Values estimated by a neural network for real and hypothetical materials.

Formula	Symmetry	System	Functional	Remark	Result
Mg12Ta2Nb6Au9	Pmmn, No. 59	-	ML-r2SCAN+rVV10	-	compression modulus 107 GPa
non-crystalline Al0.48Si0.4Ti0.12O1.39N0.25	-	-	ML-r2SCAN+rVV10	a learned potential made the glass	ρ 2.96 g/cm^3
Ba3UTe7	Imm2, No. 44	(101) surface	an ML model of the study of adsorption in HSE06 (starting from r2SCAN's structures)	-	HSE06 adsorption energy of CO -0.28 eV
non-crystalline ZrO2-TiO2-Ta2O5 (molar ratio 48.3:36.8:14.9)	-	-	ML-r2SCAN+rVV10	a learned potential made the glass	ρ 5.79 g/cm^3